* Rh5Si (C2/m): ML-DFT-r2SCAN second-order elastic constant C11 404 GPa